Estimates from a network trained on simulations for possibly hypothetical materials

With ML-r2SCAN+rVV10, we obtain for glassy SiBMgOxNy (Si:B:Mg = 37:37:26, O:N = 60:40) (remark: a learned potential made the glass) an average cation CN of 3.8.